Task: estimate the ML-DFT (r2SCAN) result for Mn2TaSb (Fm-3m).
Answer: reflectance (650 nm) 55 %

Task: estimate the ML-r2SCAN+rVV10 result for Gd2NBr3 (P-1).
Answer: universal anisotropy index 2.3

Task: estimate the ML-DFT (r2SCAN) result for Pt3Te2 (C2/c).
Answer: colour CIELAB (L*) 80

Q: What does ML-r2SCAN + SOC give for ZrIBr (R-3m)?
A: The r2SCAN gap with the coupling is 0.5 eV.

Q: What does ML-r2SCAN+rVV10 give for Sn6SbSe3S2 (C2/m)?
A: The permittivity at 633 nm (ε2) is 39.

Q: What does ML-r2SCAN+U give for Ba8Rh3O (R-3m)?
A: The vibrational free energy (600 K) is -275 meV/atom.

Q: What does ML-DFT (r2SCAN) give for CeMoO4Cl (C2/m)?
A: The mean longitudinal polar phonon is 44 meV.

Q: What does ML-DFT (r2SCAN) give for ordered TaRu2Sn0.5Ge0.5 (I4_1/amd)?
A: The interband ε2 (1.25 eV) is 12.

Task: estimate the ML-r2SCAN+rVV10 result for Cs5Sb2Br2 (Cmce).
Answer: cohesive energy 2.6 eV/atom

Q: What does ML-DFT (r2SCAN) give for Rb5ErMo4O16 (P2/c)?
A: The electron density of states mass is 8 m_e.

Q: What does ML-DFT (r2SCAN) give for Ca4TmGa5HgGe2 (P2/m)?
A: The interband ε2 (3 eV) is 15.

Q: What does ML-DFT (r2SCAN) give for Sc6Rh5Ag (Immm)?
A: The interband ε2 (2 eV) is 8.